Within ML-r2SCAN, HfMn2Si2 (space group I4/mmm) (remark: without LO-TO splitting) is found to have a highest optical phonon frequency at Γ of 470 1/cm.
Y₅AgSn₃ (space group No. 193) was studied in ML-r2SCAN (remark: without LO-TO splitting), where its highest optical phonon frequency at Γ equals 191 1/cm.
Er₂Cu₂SnPbSe₆ (space group No. 15) was studied in ML-r2SCANh (remark: without LO-TO splitting), where its highest optical phonon frequency at Γ equals 206 1/cm.
Ta₆GeBi (space group No. 2) was studied in ML-r2SCAN (remark: without LO-TO splitting), where its highest optical phonon frequency at Γ equals 238 1/cm.
Within ML-r2SCAN+U, SrCdBi₄O₈ (space group No. 12) (remark: without LO-TO splitting) is found to have a highest optical phonon frequency at Γ of 599 1/cm.
Within ML-HSE06+D3, Rb₂WO₄ (space group No. 52) (remark: without LO-TO splitting) is found to have a highest optical phonon frequency at Γ of 953 1/cm.
Mn(NH₂)F (space group No. 24) was studied in ML-r2SCAN (remark: without LO-TO splitting), where its highest optical phonon frequency at Γ equals 3326 1/cm.
Mg3HfNi2 (space group Fd-3m) was studied in ML-r2SCAN (remark: without LO-TO splitting), where its highest optical phonon frequency at Γ equals 294 1/cm.
CuTiO3 (space group Cc) was studied in ML-r2SCAN+U (remark: without LO-TO splitting), where its highest optical phonon frequency at Γ equals 762 1/cm.
Within ML-r2SCAN, Be₃Si₅Hg₂Rh₅S₁₅ (space group No. 156) (remark: without LO-TO splitting) is found to have a highest optical phonon frequency at Γ of 668 1/cm.
Within ML-r2SCAN, Ti₈C₄N₃ (space group No. 15) (remark: without LO-TO splitting) is found to have a highest optical phonon frequency at Γ of 713 1/cm.
Within ML-r2SCANh, Zn₂SnHfN₄ (space group No. 2) (remark: without LO-TO splitting) is found to have a highest optical phonon frequency at Γ of 735 1/cm.
Within ML-r2SCAN, monoclinic K₃NaCr₂O₈ (remark: without LO-TO splitting) is found to have a highest optical phonon frequency at Γ of 969 1/cm.
Within ML-r2SCAN+U+rVV10, TaF4 (space group P-1) (remark: without LO-TO splitting) is found to have a highest optical phonon frequency at Γ of 702 1/cm.
Within ML-r2SCAN+U, Sr₃MnTi₂O₉ (space group No. 164) (remark: without LO-TO splitting) is found to have a highest optical phonon frequency at Γ of 837 1/cm.
Within ML-HSEsol, MgGa2SiP4 (space group I-4) (remark: without LO-TO splitting) is found to have a highest optical phonon frequency at Γ of 472 1/cm.